Estimated by a model fitted to DFT

boron(01-12)/indium borate (10-14) was studied in surrogate r2SCAN+rVV10, where its work of separation equals 2.78 J/m2.
P-6m2 TaN(11-20) on Pm-3m ScPd3(110) was studied in surrogate r2SCAN+rVV10, where its work of separation equals 3.6 J/m2.
osmium(10-10)/Zr5Te6(10-11) was studied in surrogate r2SCAN+rVV10, where its work of separation equals 2.4 J/m2.
Within surrogate r2SCAN+rVV10, P-3m1 HfTe2(0001) on P63/mmc C(0001) is found to have a work of separation of 0.37 J/m2.
the CuAl2-structured ditungsten boride (101)/titanium nitride (001) interface was studied in surrogate r2SCAN+rVV10 (remark: this method has passed no lab check, and failed one on pairs that react), where its work of separation equals 2.73 J/m2.
Within surrogate r2SCAN+rVV10, potassium tetrachloropalladate(II) (100)/Ba2ZnN2(101) is found to have a work of separation of 0.69 J/m2.
Pd3Te2(010)/dicobalt silicide (100) was studied in surrogate r2SCAN+rVV10, where its work of separation equals 3 J/m2.
holmium(10-10)/MgAu(110) was studied in surrogate r2SCAN+rVV10, where its work of separation equals 2.31 J/m2.
Within surrogate r2SCAN+rVV10, CuPN2(110)/antimony triiodide (0001) is found to have a work of separation of 0.44 J/m2.
magnesium(10-11)/silver aluminum telluride (110) was studied in surrogate r2SCAN+rVV10 (remark: this method failed a lab check: work of separation), where its work of separation equals 0.86 J/m2.
Within surrogate r2SCAN+rVV10, the rhenium trioxide-structured rhenium trioxide (110)/aluminum(111) interface (remark: this method has passed no lab check, and failed one on pairs that react) is found to have a work of separation of 2.06 J/m2.
Within surrogate r2SCAN+rVV10, C2/m CuAl(001) on Fm-3m CoSi2(111) is found to have a work of separation of 2.54 J/m2.
Within surrogate r2SCAN+rVV10, I4/mmm HfH2(112) on F-43m BP(100) (remark: this method failed a lab check: work of separation) is found to have a work of separation of 3 J/m2.
LaMg2(110)/tantalum diboride (10-11) was studied in surrogate r2SCAN+rVV10, where its work of separation equals 2.66 J/m2.
P63/mmc Hf(10-10) on R-3c Al2O3(01-12) was studied in surrogate r2SCAN+rVV10 (remark: this method failed a lab check: work of separation), where its work of separation equals 2.12 J/m2.
Within surrogate r2SCAN+rVV10, tin(100)/terbium arsenide (100) is found to have a work of separation of 0.86 J/m2.
Within surrogate r2SCAN+rVV10, P-62m Pd2Ge(11-21) on P-62m Pd2Si(11-21) is found to have a work of separation of 3.07 J/m2.
Within surrogate r2SCAN+rVV10, AlInP2(100) [zincblende (110)]/thallium indium diselenide (211) is found to have a work of separation of 0.62 J/m2.
PtCoO2(0001)/Zr5Te4(110) was studied in surrogate r2SCAN+rVV10, where its work of separation equals 3.47 J/m2.
Within surrogate r2SCAN+rVV10, Rh(111) on WC-ended W2C(110) (ζ-Fe2N structure) (remark: this method has passed no lab check, and failed one on pairs that react) is found to have a work of separation of 4.78 J/m2.
YIr2(100)/lead(100) was studied in surrogate r2SCAN+rVV10, where its work of separation equals 2.19 J/m2.
Within surrogate r2SCAN+rVV10, Pm-3m MgAu(111) on I-42d CuAlSe2(110) (remark: this method failed a lab check: work of separation) is found to have a work of separation of 0.98 J/m2.
Within surrogate r2SCAN+rVV10, Pmn21 Cu3PSe4(010) on R-3m CaUO4(01-12) is found to have a work of separation of 0.71 J/m2.
Pb(001) on SnO(001) (litharge structure) was studied in surrogate r2SCAN+rVV10 (remark: this method failed a lab check: a work of adhesion's change between two substrates), where its work of separation equals 0.32 J/m2.